Estimated by a model fitted to DFT

## theta-Al$_{2}$O$_{3}$, scandium-for-aluminum substitution paired with a gallium-for-aluminum substitution
estimated HSE06 hybrid DFT results
remark: shallow levels aren't counted
(+1/0) thermodynamic transition level above the valence band edge: 0.02 eV

## c-Si, copper at an interstitial site paired with chromium at an interstitial site
ML-HSE06 hybrid DFT results
binding energy of the complex ($\mathrm{Cr_{i}}^{0}$ + $\mathrm{Cu_{i}}^{0}$ -> ($\mathrm{Cr_{i}}$–$\mathrm{Cu_{i}}$)$^{0}$, positive if bound): 0.66 eV

## ferroelectric orthorhombic HfO$_{2}$, tungsten-for-hafnium substitution paired with a magnesium-for-hafnium substitution
estimated HSE06 hybrid DFT results
binding energy of the complex ($\mathrm{Mg_{Hf}}^{0}$ + $\mathrm{W_{Hf}}^{+2}$ -> ($\mathrm{Mg_{Hf}}$–$\mathrm{W_{Hf}}$)$^{+2}$, positive if bound): 0.52 eV

## monoclinic indium gallium zinc oxide InGaZnO$_{4}$ (space group #10), cadmium-for-zinc substitution paired with a boron-for-gallium substitution, chemically ordered alloy
ML-HSE06 hybrid DFT results
binding energy of the complex (Fermi energy at the conduction band edge, positive if bound): 0.21 eV

## monoclinic Ga$_{2}$O$_{3}$, titanium-for-gallium substitution paired with a potassium-for-gallium substitution
ML-estimated HSE06 hybrid DFT results
binding energy of the complex (Fermi energy at mid-gap, positive if bound): 1.16 eV

## cuprite (Cu$_{2}$O), hydrogen at an interstitial site paired with a zirconium-for-copper substitution
surrogate HSE06 hybrid DFT results
binding energy of the complex ($\mathrm{Zr_{Cu}}^{+1}$ + $\mathrm{H_{i}}^{+1}$ -> ($\mathrm{Zr_{Cu}}$–$\mathrm{H_{i}}$)$^{+2}$, positive if bound): -0.34 eV

## rutile GeO$_{2}$, tellurium-for-oxygen substitution paired with a nickel-for-germanium substitution
ML-estimated HSE06 hybrid DFT results
remark: shallow levels aren't counted
(0/-1) thermodynamic transition level below the conduction band edge: 1.56 eV

## wurtzite GaN, gallium vacancy paired with a sulfur-for-nitrogen substitution
surrogate HSE06 hybrid DFT results
binding energy of the complex (Fermi energy at the valence band edge, positive if bound): 1.11 eV

## ZnTe (space group F-43m), Ni on Zn's site next to P on Zn's site
ML-predicted HSE06 hybrid DFT results
binding energy of the complex (neutral pair from neutral constituents, positive if bound): 0.57 eV

## 4H-SiC (space group P63mc), Ti on Si's site next to interstitial Na
surrogate HSE06 hybrid DFT results
binding energy of the complex (neutral pair from neutral constituents, positive if bound): 1.05 eV

## tetragonal SrTiO3 (space group I4/mcm), Cd on Ti's site next to P on Sr's site
ML-HSE06 hybrid DFT results
binding energy of the complex ($\mathrm{Cd_{Ti}}^{0}$ + $\mathrm{P_{Sr}}^{+3}$ -> ($\mathrm{Cd_{Ti}}$–$\mathrm{P_{Sr}}$)$^{+3}$, positive if bound): 0.59 eV

## monoclinic O$_{2}$Zr, iron-for-zirconium substitution paired with a chlorine-for-oxygen substitution
surrogate HSE06 hybrid DFT results
binding energy of the complex ($\mathrm{Cl_{O}}^{+3}$ + $\mathrm{Fe_{Zr}}^{+1}$ -> ($\mathrm{Cl_{O}}$–$\mathrm{Fe_{Zr}}$)$^{+4}$, positive if bound): 0.13 eV

## rutile SnO2 (space group P42/mnm), Hf on Sn's site next to N on O's site
ML-estimated HSE06 hybrid DFT results
binding energy of the complex ($\mathrm{Hf_{Sn}}^{0}$ + $\mathrm{N_{O}}^{-1}$ -> ($\mathrm{Hf_{Sn}}$–$\mathrm{N_{O}}$)$^{-1}$, positive if bound): -0.13 eV

## zincblende SZn, migration of the $\mathrm{Ti_{Zn}}$–$\mathrm{V_{Zn}}$ pair, neutral charge state
ML-estimated HSE06 hybrid DFT results
migration barrier: 1.57 eV

## diamond-cubic Ge (space group Fd-3m), Sb on Ge's site next to vanadium (V, which isn't a vacancy) on Ge's site
ML-predicted HSE06 hybrid DFT results
binding energy of the complex ($\mathrm{Sb_{Ge}}^{+1}$ + $\mathrm{vanadium_{Ge}}^{-1}$ -> ($\mathrm{Sb_{Ge}}$–$\mathrm{vanadium_{Ge}}$)$^{0}$, positive if bound): 0.65 eV

## wurtzite BeO, $\mathrm{Sb_{i}}$ migration, 1- charge state
ML-r2SCAN meta-GGA results
migration barrier: 1.46 eV

## zircon-type HfO$_{4}$Si, $\mathrm{C_{i}}$ migration, neutral charge state
estimated r2SCAN meta-GGA results
migration barrier: 1.73 eV

## rhombohedral perovskite AlLaO$_{3}$, rhenium-for-aluminum substitution paired with a nitrogen-for-oxygen substitution
ML-estimated HSE06 hybrid DFT results
remark: shallow levels aren't counted
(+7/+3) thermodynamic transition level above the valence band edge: 0.61 eV

## zincblende AsGa, nitrogen at an interstitial site paired with a sodium-for-gallium substitution
estimated HSE06 hybrid DFT results
remark: shallow levels aren't counted
(0/-1) thermodynamic transition level above the valence band edge: 0.15 eV

## garnet Al$_{5}$O$_{12}$Y$_{3}$, $\mathrm{Sn_{i}}$ migration, 4+ charge state
ML-predicted r2SCAN meta-GGA results
migration barrier: 1.62 eV

## bixbyite In$_{2}$O$_{3}$ (space group #206), oxygen vacancy paired with a zinc-for-indium substitution
ML-estimated HSE06 hybrid DFT results
binding energy of the complex (Fermi level at the host's own trapped hole's level, positive if bound): 0.36 eV

## 2H-MoS$_{2}$, yttrium-for-molybdenum substitution paired with a tin-for-molybdenum substitution
ML-HSE06 hybrid DFT results
binding energy of the complex ($\mathrm{Sn_{Mo}}^{0}$ + $\mathrm{Y_{Mo}}^{-1}$ -> ($\mathrm{Sn_{Mo}}$–$\mathrm{Y_{Mo}}$)$^{-1}$, positive if bound): 0.23 eV

## cubic GaSb, germanium-for-gallium substitution paired with a germanium-for-gallium substitution
ML-HSE06 hybrid DFT results
binding energy of the complex (neutral pair from neutral constituents, positive if bound): -0.21 eV

## orthorhombic N$_{2}$OSi$_{2}$, $\mathrm{S_{i}}$ migration, 2+ charge state
estimated r2SCAN meta-GGA results
migration barrier: 1.04 eV

## ZnO (space group P63mc), Mo migration by the interstitial mechanism, wurtzite, charge +2
ML-predicted HSE06 hybrid DFT results
migration barrier: 0.98 eV

## bixbyite O$_{3}$Y$_{2}$, migration of the $\mathrm{Se_{O}}$–$\mathrm{V_{O}}$ pair, neutral charge state
ML-estimated r2SCAN meta-GGA results
migration barrier: 3 eV

## h-BN (space group #194), silicon-for-boron substitution paired with a molybdenum-for-boron substitution
surrogate HSE06 hybrid DFT results
binding energy of the complex ($\mathrm{Mo_{B}}^{+1}$ + $\mathrm{Si_{B}}^{+1}$ -> ($\mathrm{Mo_{B}}$–$\mathrm{Si_{B}}$)$^{+2}$, positive if bound): -0.45 eV

## BAs (space group F-43m), Cr migration by the interstitial mechanism, zinc-blende, charge +2
estimated HSE06 hybrid DFT results
migration barrier: 2.12 eV

## beta-N$_{4}$Si$_{3}$ (space group #176), tin-for-silicon substitution paired with a silicon-on-nitrogen antisite defect
surrogate HSE06 hybrid DFT results
binding energy of the complex (neutral pair from neutral constituents, positive if bound): 1.7 eV

## zincblende SeZn, $\mathrm{Sn_{i}}$ migration, neutral charge state
ML-predicted r2SCAN meta-GGA results
migration barrier: 0.71 eV

## wurtzite AlN (space group P63mc), As on Al's site next to interstitial Fe
ML-estimated HSE06 hybrid DFT results
binding energy of the complex (Fermi energy at mid-gap, positive if bound): 0.21 eV

## zincblende InP, potassium-for-indium substitution paired with a carbon-for-phosphorus substitution
ML-HSE06 hybrid DFT results
remark: shallow levels aren't counted
(-1/-2) thermodynamic transition level above the valence band edge: 0.85 eV